Q: What does ML-DFT-r2SCAN give for K2O4S in Fddd?
A: The effective mass of holes in the c direction is 10 m₀.

Task: estimate the ML-r²SCAN+U result for Cs3F5MnO in I4mm.
Answer: m* of holes parallel to the (001) plane 13 m₀

Q: What does ML-r²SCAN+rVV10 give for Mg2Te3Zn in Cc?
A: The specific heat capacity at constant volume cV (T = 298 K) is 0.29 kJ/(kg K).

Task: estimate the ML-r²SCAN, against HSE06's band edges result for Rh on Ti's site in Ti3SnO8 in Immm.
Answer: ionisation energy of the defect's deepest level with respect to the closer band edge 1.5 eV